# Values estimated by a neural network for known or invented materials (not calculations)

formula; symmetry; system; theory; surface energy [J/m²]
monoclinic Pr₂BC; C2/m, no. 12; (403̄) facet; ML-r2SCAN+rVV10; 0.90